According to ML-DFT (r2SCAN), Y2Ba3Sb4S12 in P-1 has a me* of 0.73 m_e.
According to ML-r²SCAN+rVV10, Sc2Si2Te3Se2S in P1 has a me* of 0.99 m_e.
At the ML-DFT (r2SCAN) level, K2RbY2H9 in P2/m shows a me* of 0.91 m_e.
At the ML-r²SCAN+U level, K3MoO5 in P2_1/c shows a me* of 30 m_e.